Approximate values from a learned model for possibly hypothetical materials (not simulated directly).

When lithium replacing zinc (Li_{Zn}) in Mg3ZnSe4 [P-4n2, No. 118] (defect formation energy minimized over growth conditions) is calculated with ML-r²SCAN+rVV10 with HSE06 band edges (remark: further charges may be stable), the formation energy with Fermi level in mid gap is 0.16 eV.